compound, symmetry, functional, predicted electronic band gap [eV]
trigonal AlNi12Y3, P-3m1, ML-r2SCAN, 0.00
triclinic O6SnTiTl4, P-1, ML-r2SCAN+U, 1.75
BiFe2SbO8, P2, ML-r2SCAN, 0.70
tetragonal Cl15MnNa31O8Se, P4mm, ML-r2SCAN, 1.85
rhombohedral Ca4Ge2Te, R-3m, ML-r2SCAN+rVV10, 0.00
tetragonal CaRh4ScSi3Zn, P-4m2, ML-r2SCAN, 0.00
Ca3O(GeO4), Pnma, ML-r2SCAN, 3.67
orthorhombic AuBa3Mg, Pmm2, ML-r2SCAN, 0.00